Calculated results with some random noise added

zincite (ZnO), nearest-neighbour configuration of an empty Zn lattice site and N substituting for O | approximate HSE06 (remark: N_O–v_Zn can rearrange into a lower defect) | +1/-2 ionization level above the VBM 1.91 eV
alpha-Al2O3, V_Al vacancy beside a Zn_Al substitution | approximate HSE06 (remark: Zn_Al–v_Al(0) can rearrange into a lower defect; Zn_Al–v_Al can rearrange into a lower defect) | transition level above valence band (0/-1) 1.72 eV